| Crystal | Space group | Case | Functional | Remark | Result |
|---|---|---|---|---|---|
| ZnxCd1−xSe (x = 0.3125)/InP heterojunction, coherently strained to (001)-oriented InP | - | - | ML-HSE06 + SOC | this method failed a lab check | electron barrier from the first layer into the second 0.16 eV |
| CaGeTe2 | Pmn2_1 | - | ML-r2SCAN and r2SCAN+rVV10 | - | electronic permittivity 13.5 |
| ZrNiSn | P-62c | neutral Zr vacancy, Zr-rich conditions | ML-r2SCAN meta-GGA | - | defect formation energy 3.61 eV |
| Be3AlAsS3 | Pmn21 | - | ML-HSEsol | - | static permittivity 7.7 |